Task: estimate the ML-HSE06 with spin-orbit coupling where it matters, over all directions result for triclinic ordered Mg$_{0.5}$Hg$_{0.5}$UO$_{4}$ (P$\bar{1}$, no. 2).
Answer: CBM effective mass 8.6 m_e

Q: What does ML-r2SCAN+rVV10 with HSE06 band edges give for monolayer PtTe2 on Mg(0001) (remark: this method failed a lab check)?
A: The n-type barrier height is 0.85 eV.

Q: What does ML-r2SCAN+rVV10 with HSE06 band edges give for P63/mmc Nb4AlC3(0001) on Cmce LaOS(111) (remark: this method failed a lab check)?
A: The n-type barrier height is 1.70 eV.

Q: What does ML-r2SCAN+rVV10 with HSE06 band edges give for Bi$_{2}$Al$_{4}$O$_{9}$(100) on top of orthorhombic SrZrO$_{3}$(001)?
A: The valence-band offset (film minus the substrate) is 0.43 eV.

Q: What does ML-r2SCAN with HSE06 band edges give for IrGe on 4H-SiC(000-1) (remark: this method failed a lab check)?
A: The n-type barrier height is 1.34 eV.

Q: What does ML-hybrid DFT (HSE06) give for rhombohedral CsBS$_{2}$ (R$\bar{3}$c, no. 167)?
A: The estimated band gap is 3.94 eV.

Q: What does ML-DFT (r2SCAN) give for the amorphous HfO$_{2}$–Mn$_{3}$Mo interface (remark: a learned potential made the glass)?
A: The unrelaxed W$_{sep}$ is 2.81 J/m2.

Task: estimate the ML-DFT (r2SCAN) result for the amorphous Al$_{2}$O$_{3}$–AuLa interface (remark: a learned potential made the glass).
Answer: unrelaxed W$_{sep}$ 2.47 J/m2

Task: estimate the ML-r2SCAN+rVV10 result for two-layer InS (remark: this method failed a lab check).
Answer: work of separation 0.244 J/m2

Q: What does ML-DFT (r2SCAN) give for the cubic Co$_{2}$Ti$_{4}$O(111) surface (Fd$\bar{3}$m, no. 227)?
A: The γ$_{surf}$ is 2.28 J/m2.

Task: estimate the ML-r2SCAN with HSE06's shift result for amorphous Al88Mg12 oxynitride with 24% N (remark: a learned potential made the glass; this method failed a lab check).
Answer: estimated E$_{Tauc}$ 4.48 eV

Q: What does ML-r2SCAN+rVV10 give for monoclinic Mn$_{15}$VSr$_{8}$Sb$_{16}$ (Cm, no. 8)?
A: The rigidity modulus is 25.1 GPa.

Task: estimate the ML-r2SCAN+D3 result for amorphous Ge33Se67 (remark: a learned potential made the glass).
Answer: energy of formation (E$_{form}$) -0.17 eV atom⁻¹

Task: estimate the ML-r2SCAN+rVV10 result for monolayer SnO on Co(10-10).
Answer: unrelaxed work of adhesion 1.62 J/m2

Q: What does ML-r2SCAN+rVV10 give for a NiAl(110) coating on Si-ended Mo$_{5}$Si$_{3}$(110) (W5Si3 type) (remark: this method failed a lab check)?
A: The work of separation is 2.97 J/m2.

Q: What does ML-r2SCAN+rVV10 give for a Mo$_{2}$N(100)/Bi(01$\bar{1}$2) junction (remark: this method failed a lab check)?
A: The work of separation is 1.62 J/m2.

Task: estimate the ML-r2SCAN+rVV10 with HSE06 band edges result for a NbAs(101) contact to MgO(100) (remark: this method failed a lab check).
Answer: n-type barrier height 3.36 eV

Task: estimate the ML-r2SCAN+rVV10 result for a neutral Bi vacancy in Al3Bi2Te (I4/mmm) (Bi-rich).
Answer: formation energy 1.55 eV

Task: estimate the ML-r2SCAN+rVV10 result for a cubic TaN(100)/SrO(100) junction (remark: this method failed a lab check).
Answer: work of separation 0.89 J/m2

Task: estimate the ML-r2SCAN+rVV10 result for monoclinic SnK$_{2}$S$_{2}$ (P2$_{1}$/c, no. 14).
Answer: CBM effective mass 0.90 m_e

Q: What does ML-r2SCAN with HSE06 band edges give for O vacancy in Rb4NpPu3O8 (R-3m) (in the growth that favours it most) (remark: further charges may be stable)?
A: The defect formation energy at mid-gap is 1.56 eV.

Task: estimate the ML-DFT (r2SCAN) result for the (110) surface of HfTi3Si4 (Pm).
Answer: γ$_{surf}$ 1.85 J/m2

Q: What does ML-DFT (r2SCAN) give for LuAuO2 (R-3m)?
A: The ε$_{∞}$ (r2SCAN) is 5.41.

Task: estimate the ML-hybrid DFT (HSE06) result for a missing Si atom in tetragonal ordered ZnGe$_{0.5}$Si$_{0.5}$P$_{2}$ (I$\bar{4}$, no. 82) (remark: further charges may be stable).
Answer: E(+1/0) - E$_{VBM}$ 0.45 eV